# A fitted model's guesses for materials that may not exist

Calculations on MgLa on ZnS(001) with ML-r²SCAN with HSE06 band edges (remark: this method failed a lab check) yield an Ec − EF at the interface of 0.8 eV.

With ML-r²SCAN with HSE06 band edges, we obtain for the Nb3Os/SiGe(100) contact (remark: this method failed a lab check) an Ec − EF at the interface of 0.5 eV.

Calculations on the Al/N-terminated diamond(110) contact with ML-r²SCAN with HSE06 band edges (remark: this method failed a lab check) yield an Ec − EF at the interface of 2.7 eV.

Calculations on the Zr2Si/GaN(000-1) contact with ML-r²SCAN with HSE06 band edges (remark: this method failed a lab check) yield an Ec − EF at the interface of 0.8 eV.

Calculations on the Ni3Sn4/GaAs(100) contact with ML-r²SCAN with HSE06 band edges (remark: this method failed a lab check) yield an Ec − EF at the interface of 0.7 eV.

Calculations on the TiS/CdS(000-1) contact with ML-r²SCAN with HSE06 band edges (remark: this method failed a lab check) yield an Ec − EF at the interface of 0.3 eV.

With ML-r²SCAN with HSE06 band edges, we obtain for the V3B2/SiGe(110) contact (remark: this method failed a lab check) an Ec − EF at the interface of 0.6 eV.

With ML-r²SCAN with HSE06 band edges, we obtain for CrB on N-terminated diamond(001) (remark: this method failed a lab check) an Ec − EF at the interface of 3.2 eV.